Al5 Mo3 O12 (space group Ia3̄d) by ML-r2SCAN -> electron density of states mass 5.4 m_e
RbLiCeMg2H9 (space group P-3m1) by ML-r2SCAN -> electron density of states mass 6.1 m_e